Estimated by a model fitted to DFT

Pm3̄m TiTc(111) on Pm3̄m TbHg(111) by ML-r2SCAN+rVV10 → work of separation 3.4 J/m2
I4₁/a CaMoO₄(001) on 4H SiC(112̄0) by ML-r2SCAN+rVV10 → work of separation 2.4 J/m2
Cmce CoGe₂(110) on Pnma BaCO₃(001) by ML-r2SCAN+rVV10 (remark: this method failed a lab check: work of separation) → work of separation 0.9 J/m2
RuAl(110) on a Ti-terminated Ti₂SnC(0001) substrate by ML-r2SCAN+rVV10 (remark: this method has passed no lab check, and failed one on pairs that react) → work of separation 4.9 J/m2
P4/mcc NbTe₄(110) on P2₁/c Pt₅Se₄(001) by ML-r2SCAN+rVV10 → work of separation 0.5 J/m2
Al₃Sc(111) on a Ta₂Si(112) substrate by ML-r2SCAN+rVV10 (remark: this method has passed no lab check, and failed one on pairs that react) → work of separation 3.2 J/m2
P4₂/mnm TaO₂(110) on P4̄2₁m BaS₃(001) by ML-r2SCAN+rVV10 (remark: this method failed a lab check: work of separation) → work of separation 1.8 J/m2
I4/mcm Hf₂Ge(101) on Fm3̄m Na₂Te(110) by ML-r2SCAN+rVV10 (remark: this method failed a lab check: work of separation) → work of separation 0.8 J/m2
I4/mcm Ta₂B(101) on Pnma CuSbS₂(001) by ML-r2SCAN+rVV10 (remark: this method failed a lab check: work of separation) → work of separation 3.6 J/m2
I4/mmm In(110) on Pmn2₁ Ag₃PS₄(100) by ML-r2SCAN+rVV10 (remark: this method failed a lab check: work of separation) → work of separation 0.8 J/m2
Al₃Sc(111) on a NiSi₂(110) substrate by ML-r2SCAN+rVV10 (remark: this method has passed no lab check, and failed one on pairs that react) → work of separation 2.4 J/m2
Pm-3m Cu3Au(111) on F-43m TbNiSb(100) by ML-r2SCAN+rVV10 (remark: this method failed a lab check: work of separation) → work of separation 2.2 J/m2
R3̄m SrSn₂As₂(0001) on P2₁/c CaTiSiO₅(100) by ML-r2SCAN+rVV10 (remark: this method failed a lab check: work of separation) → work of separation 0.4 J/m2
P2₁3 CoSi(111) on R3̄m Ti₈C₅(0001) by ML-r2SCAN+rVV10 → work of separation 5 J/m2
Nb(110) on a Ta₂Si(112) substrate by ML-r2SCAN+rVV10 (remark: this method has passed no lab check, and failed one on pairs that react) → work of separation 4.4 J/m2
P4₂/nmc ZrO₂(101) on Pnnm FeSe₂(010) by ML-r2SCAN+rVV10 → work of separation 0.5 J/m2